1. LaPdAg4 (space group F-43m): ML-DFT (r2SCAN) predicted electronic band gap 0.0 eV
2. La8CoSn2 (space group C2/m): ML-DFT (r2SCAN) ħω_p 2.0 eV
3. YGa/BAs(001) contact: ML-DFT (r2SCAN) interfacial energy γ -0.3 J m-2
4. Zr6In3Sn3Rh4 intermetallic (space group I4cm), (001) slab: ML-DFT (r2SCAN) workfunction 4.0 eV
5. rubidium barium uranium oxide Rb3Ba2UO6 (space group I-4m2): ML-r2SCAN+U average electron effective mass 1.7 m_0
6. amorphous Si64Y29Li7 oxynitride with 55% N: ML-DFT (r2SCAN) (remark: a learned potential made the glass) total dielectric constant (electronic + ionic) 12
7. single-layer ZrSe2 in contact with In(001): ML-r2SCAN+rVV10 unrelaxed work of separation W_sep 0.5 J m-2
8. NdAc3I3BrF8 (space group Pnma): ML-DFT (r2SCAN) mh* 1.6 m_0
9. MgBe3Te3Se (space group I4/mcm): ML-DFT (r2SCAN) predicted electronic band gap 2.4 eV
10. Ni3Sn4 on ZnTe(001): ML-r2SCAN with HSE06 band edges (remark: this method failed a lab check) Schottky barrier to the conduction band 1.2 eV
11. AlF3(10−10) (rhombohedral trifluoride type) with a Ce(001) overlayer: ML-r2SCAN+rVV10 with HSE06 band edges Schottky barrier to the conduction band 2.5 eV
12. RbErS2(10-14) [R-3m]/AlGaHgO4(11-20) [R3m] heterointerface: ML-r2SCAN+rVV10 with HSE06 band edges (remark: 4f levels left out) ΔEv (RbErS2 relative to AlGaHgO4) 1.1 eV
13. BaTe2(100) [I4/mcm] grown on Ca3Ti2O7(100) [Cmc2_1], coincidence cell 2: ML-r2SCAN+rVV10 (remark: this method failed a lab check) W_sep 0.5 J m-2
14. calcium lead telluride CaPbTe2 (space group I4_1/amd): ML-DD-RSH-CAM with spin-orbit coupling predicted electronic band gap 1.3 eV
15. SrMoO4(112) (scheelite type) with a TiAl(101) overlayer: ML-r2SCAN+rVV10 with HSE06 band edges Schottky barrier to the conduction band 0.7 eV
16. melt-quenched amorphous Co0.44Fe0.29B0.21Zr0.06: ML-DFT (r2SCAN) (remark: a learned potential made the glass) formation energy per atom 0.0 eV per atom